# Approximate values from a learned model for known or invented materials (not calculations)

| Formula | Space group | Theory | Remark | Highest zone-center phonon [cm-1] |
|---|---|---|---|---|
| Na6Cd3As2N12 | P-62m | ML-r²SCAN | without LO-TO splitting | 1399 |